Surrogate-model predictions for materials that may not exist (not simulated directly):

amorphous In65Sn31Si4 oxide | ML-r²SCAN+rVV10 (remark: a learned potential made the glass) | tensile modulus 112 GPa
melt-quenched amorphous Hf₀.₇₈Ti₀.₁₇Sc₀.₀₅O₁.₉₇₅ | ML-r²SCAN+rVV10 (remark: a learned potential made the glass) | tensile modulus 146 GPa
amorphous Al84Hf16 oxide | ML-r²SCAN+rVV10 (remark: a learned potential made the glass) | tensile modulus 160 GPa
melt-quenched amorphous Zn₀.₅₉Hf₀.₄₁O₁.₄₁ | ML-r²SCAN+rVV10 (remark: a learned potential made the glass) | tensile modulus 112 GPa
melt-quenched amorphous B₀.₇₃N₀.₂₇ (ρ = 2.123 g/cm³) | ML-r²SCAN+rVV10 (remark: a learned potential made the glass) | tensile modulus 227 GPa
melt-quenched amorphous Te₀.₆N₀.₄ (ρ = 2.448 g/cm³) | ML-r²SCAN+rVV10 (remark: a learned potential made the glass) | tensile modulus 40.4 GPa
amorphous Si49Al41Ca10 oxynitride with 27% N | ML-r²SCAN+rVV10 (remark: a learned potential made the glass) | tensile modulus 131 GPa
melt-quenched amorphous In₀.₅₂Zn₀.₃₁W₀.₁₇O₁.₆ | ML-r²SCAN+rVV10 (remark: a learned potential made the glass) | tensile modulus 90 GPa
amorphous Zn86N14 oxide | ML-r²SCAN+rVV10 (remark: a learned potential made the glass) | tensile modulus 86 GPa
melt-quenched amorphous Al₀.₆₅Na₀.₂₃Sn₀.₁₂O₁.₃₃ | ML-r²SCAN+rVV10 (remark: a learned potential made the glass) | tensile modulus 112 GPa
amorphous Hf94Sb6 oxide | ML-r²SCAN+rVV10 (remark: a learned potential made the glass) | tensile modulus 148 GPa
melt-quenched amorphous Ga₀.₂₂Si₀.₇₈ | ML-r2SCAN meta-GGA (remark: a learned potential made the glass; the modulus is about 15% above a fully relaxed glass's) | tensile modulus 98 GPa
melt-quenched amorphous Hf₀.₇₁W₀.₂₉O₂.₂₉ | ML-r²SCAN+rVV10 (remark: a learned potential made the glass) | tensile modulus 95 GPa
amorphous Ge52Te27Se21 | ML-r²SCAN+rVV10 (remark: a learned potential made the glass) | tensile modulus 31.6 GPa
amorphous Zr53Ni30Fe17 | ML-r2SCAN meta-GGA (remark: a learned potential made the glass; the modulus is about 15% above a fully relaxed glass's) | tensile modulus 80 GPa
melt-quenched amorphous W₀.₇₁N₀.₂₉ | ML-r2SCAN meta-GGA (remark: a learned potential made the glass; the modulus is about 15% above a fully relaxed glass's) | tensile modulus 237 GPa